Surrogate-model predictions

* I41/amd HfSiO4(110) on I4/mmm Rb2HgO2(001): ML-r²SCAN+rVV10 ideal work of separation 0.29 J/m2
* R-3m Bi(0001) on F-43m BeTe(110): ML-r²SCAN+rVV10 (remark: this method failed a lab check: work of separation) ideal work of separation 0.26 J/m2
* CoGa (110)/KZnF$_3$ (100) interface: ML-r²SCAN+rVV10 (remark: this method failed a lab check: work of separation) ideal work of separation 0.87 J/m2
* TiSe$_2$ (0001)/ZrB$_{12}$ (110) interface: ML-r²SCAN+rVV10 ideal work of separation 1.11 J/m2
* Pm-3m HoRh(100) on Cmcm YGe3(001): ML-r²SCAN+rVV10 ideal work of separation 3.6 J/m2
* Cu$_6$Sn$_5$ (001)/HgIn (01-12) interface: ML-r²SCAN+rVV10 ideal work of separation 1.47 J/m2
* Ir (001)/WSi$_2$ (110) (molybdenum disilicide structure) interface: ML-r²SCAN+rVV10 (remark: this method has passed no lab check, and failed one on pairs that react) ideal work of separation 5.44 J/m2
* Cs (100)/V$_3$B$_4$ (110) interface: ML-r²SCAN+rVV10 ideal work of separation 1.21 J/m2
* Dy (0001)/SrPd$_2$ (111) interface: ML-r²SCAN+rVV10 ideal work of separation 2.43 J/m2
* Fm-3m Au(110) on Fm-3m Fe3Al(100): ML-r²SCAN+rVV10 ideal work of separation 3.5 J/m2
* I4/mmm Ca4Bi2O(001) on Fm-3m RbBr(110): ML-r²SCAN+rVV10 ideal work of separation 0.35 J/m2
* PdTe$_2$ (0001)/TmAu (100) interface: ML-r²SCAN+rVV10 ideal work of separation 2.55 J/m2
* SrMg (100)/Zr$_3$Te (100) interface: ML-r²SCAN+rVV10 ideal work of separation 2.03 J/m2
* Pm-3m AuZn(100) on Ccce AuSn4(110): ML-r²SCAN+rVV10 ideal work of separation 1.51 J/m2
* Ho (10-11)/Cr$_3$C$_2$ (001) interface: ML-r²SCAN+rVV10 ideal work of separation 3.75 J/m2
* fcc Co (110)/HoS (100) interface: ML-r²SCAN+rVV10 ideal work of separation 2.15 J/m2
* AgScO$_2$ (0001)/PtF$_4$ (010) interface: ML-r²SCAN+rVV10 ideal work of separation 1.29 J/m2
* MgAl$_2$O$_4$ (111)/Mg$_2$GeO$_4$ (111) interface: ML-r²SCAN+rVV10 ideal work of separation 4.59 J/m2
* TaS$_2$ (0001)/SrTl (110) interface: ML-r²SCAN+rVV10 ideal work of separation 1.63 J/m2
* VIr$_3$ (111)/Ru (10-11) interface: ML-r²SCAN+rVV10 ideal work of separation 5.97 J/m2
* AlSb (110)/InOF (101) interface: ML-r²SCAN+rVV10 ideal work of separation 1.33 J/m2
* Pm-3m HoRh(100) on I4/mmm Ca4Sb2O(001): ML-r²SCAN+rVV10 (remark: this method failed a lab check: work of separation) ideal work of separation 2.02 J/m2
* Ni (100)/TaN (11-20) (P-6m2) interface: ML-r²SCAN+rVV10 ideal work of separation 4.06 J/m2
* TiTc (111)/Ir (111) interface: ML-r²SCAN+rVV10 ideal work of separation 5.13 J/m2